A fitted model's guesses for materials that may not exist (not first-principles results).

Calculations on GaRu₂Zr in Fm-3m with ML-r²SCAN yield a dip position in the reflection spectrum of 475 nm. Calculations on Ba₂CaMg₂ in P2₁/m with ML-r²SCAN yield a dip position in the reflection spectrum of 501 nm. Calculations on AgCuScZn in F-43m with ML-r²SCAN yield a dip position in the reflection spectrum of 451 nm. Calculations on Ni2Pd in I4/mmm with ML-r²SCAN yield a dip position in the reflection spectrum of 480 nm.